Calculated results with some random noise added

At the approximate HSE06 level, a complex of a H atom at an interstitial site and a H interstitial in wurtzite GaN shows a binding energy at E_F = mid-gap of -0.34 eV.